A fitted model's guesses for real and hypothetical materials

monoclinic GaN3Y2 (C2/c)
functional: ML-DD-r2SCANH with spin-orbit coupling
estimated band gap: 3.22 eV

Nb(100) (Im-3m) on FeSi(110) (P2_13), coincidence cell 3
functional: ML-r2SCAN+rVV10
remark: this method failed a lab check
work of separation: 4.45 J/m²

Ba2Pt4GaPb (R-3m), (0001) surface
functional: ML-DFT-PBEsol
work function: 2.08 eV

TaB contact on InGaAs2(001)
functional: ML-DFT-r2SCAN
interface energy: 1.89 J/m²

orthorhombic MgO4V2 (Pbcm)
functional: ML-r2SCAN+U
remark: without LO-TO splitting
highest zone-center phonon: 691 cm⁻¹

Lu3Ga5O12 (Ia-3d)
functional: ML-DFT-r2SCAN
hole mass: 5.8 m_e

Sr2SnO4 (I4/mmm), V on Sr's site
functional: ML-r2SCAN with HSE06 band edges
remark: further charges may be stable
transition level above valence band (0/-1): 4.11 eV

orthorhombic Sc2Te3 (Pbcn), C on the Te site
functional: ML-r2SCAN with HSE06 band edges
remark: further charges may be stable
transition level above valence band (+1/0): 0.07 eV